rhombohedral SnO2S2Cl8 in R32, #155 was studied in ML-r2SCAN+rVV10, where its m_h* equals 7.4 m_e.
an amorphous SiO2/HfO2 gate stack with 75% Th–25% Ca oxide dipole layer was studied in ML-r2SCAN (remark: a learned potential made the glass; this method failed a lab check; the HfO2 is largely crystalline), where its threshold voltage shift equals -0.536 V.
SrMgY4O8 in P-31m was studied in ML-HSE06, where its ΔH_f equals -3.35 eV atom⁻¹.
Au3Sb on amorphous SiO2 was studied in ML-r2SCAN (remark: a learned potential made the glass; this method failed a lab check), where its effective work function equals 4.50 eV.